an ML model of the study of adsorption in HSE06 (starting from r²SCAN's structures) gives the Tl₂SrNpS₄(001) surface (space group P2/m, monoclinic) a HSE06 ΔE_ads(O) of 2.06 eV.
ML-DFT-r2SCAN predicts that La₂PdSn₄ (space group Amm2, orthorhombic) has an intraband plasma frequency of 3.47 eV.
ML-r²SCAN with HSE06 band edges predicts that interstitial O in CaHfO3 (space group Pnma) (in the growth that favours it most) (remark: further charges may be stable) has a defect formation energy with E_F halfway between the VBM and CBM of 1.59 eV.
ML-r²SCAN+rVV10 with HSE06 band edges predicts that the WSe₂(0001) [P6₃/mmc]/PtO₂(110) [Pnnm] interface has a VBO (WSe₂ − PtO₂) of 1.17 eV.
ML-r²SCAN+rVV10 predicts that Ga₂₈.₇In₇.₄Zn₄.₉O₅₉ glass (remark: a learned potential made the glass) has a density (d) of 5.60 g/cc.
ML-DFT-r2SCAN gives the BaAl₂C₂(332) surface (space group I4/mcm, tetragonal) a valence band maximum below the vacuum level of 2.67 eV.
ML-r²SCAN+rVV10 with HSE06 band edges gives the LaAlO₃(112̄0) [R3̄c]/RbYS₂(0001) [R3̄m] interface a VBO (LaAlO₃ − RbYS₂) of -4.42 eV.
ML-DFT-r2SCAN predicts that HfZr₄Zn₁₆Ni₃Rh (space group P4/mbm, tetragonal) has a ΔE_f of -0.33 eV per atom.
ML-r²SCAN, quasi-harmonic to first order gives Mn₃GaGe₂ (space group P6/mmm, hexagonal) an average linear CTE at 300 K (r2SCAN) of 14.5 ppm/K.
ML-DFT-r2SCAN predicts that Si₂₁.₇B₁₁.₉Ca₂.₅O₆₃.₈ glass (remark: a learned potential made the glass) has a dielectric constant κ (static) of 4.32.
ML-DFT-r2SCAN predicts that germanium-arsenic-tellurium glass (19 at.% Ge, 42 at.% As and 39 at.% Te) (remark: a learned potential made the glass) has a dielectric constant κ (static) of 20.3.
ML-r²SCAN with HSE06 band edges gives Cs on Ba's site in Ba2CaTeO6 (space group Fm-3m) (in the growth that favours it most) (remark: further charges may be stable) a defect formation energy with E_F halfway between the VBM and CBM of -0.33 eV.